{"formula": "Pd2Si", "sg": "R-3m", "case": "(0001) surface", "xc": "ML-r²SCAN", "E_ads(S) from r2SCAN [eV]": -0.63}
{"formula": "RhAl", "sg": "Pm-3m", "case": "(1 1 0) surface", "xc": "an ML model of the study of adsorption in HSE06 (starting from r2SCAN's structures)", "sulfur adsorption energy calculated with the HSE06 hybrid functional [eV]": -1.40}
{"formula": "TlIn3Ag2P2N8", "sg": "P21", "case": "(10-1) surface", "xc": "ML-RPBE", "adsorption energy of atomic hydrogen at the GGA-RPBE level [eV]": -0.98}
{"formula": "NdZnGa3", "sg": "I4mm", "case": "(112) surface", "xc": "ML-RPBE", "RPBE adsorption energy of CO [eV]": -0.46}
{"formula": "TlBa2O4", "sg": "I4/mmm", "case": "(1 1 0) surface", "xc": "ML-r²SCAN", "DFT-r2SCAN NH2 adsorption energy [eV]": -0.40}
{"formula": "Zr5BP3", "sg": "P63/mcm", "case": "(10-10) surface", "xc": "ML-BEEF-vdW, on RPBE's structures", "energy of adsorption Ead of oxygen at the BEEF-vdW level [eV]": -2.40}
{"formula": "MnCuMgGeTe4", "sg": "I-4", "case": "(1 2 1) surface", "xc": "an ML model of the study of adsorption in HSE06+D4 (starting from r2SCAN's structures)", "CO adsorption energy (HSE06+D4) [eV]": -0.74}
{"formula": "Ti19N20", "sg": "Pmmm", "case": "(1 1 2) surface", "xc": "ML-RPBE", "adsorption energy of atomic hydrogen at the GGA-RPBE level [eV]": -0.19}
{"formula": "WNiAs2", "sg": "P63/mmc", "case": "(10-14) surface", "xc": "an ML model of the study of adsorption in HSE06 (starting from r2SCAN's structures)", "NH3 adsorption energy (HSE06) [eV]": -1.15}
{"formula": "NpW6Se8", "sg": "R-3", "case": "(11-20) surface", "xc": "ML-r²SCAN", "E_ads(H) from r2SCAN [eV]": 0.18}
{"formula": "Sc2NbC3", "sg": "Immm", "case": "(1 2 1) surface", "xc": "ML-RPBE", "adsorption energy of atomic carbon at the GGA-RPBE level [eV]": 1.55}
{"formula": "GeZr8Te15", "sg": "C2/m", "case": "(4 0 -1) surface", "xc": "ML-r²SCAN", "DFT-r2SCAN H2O adsorption energy [eV]": -0.85}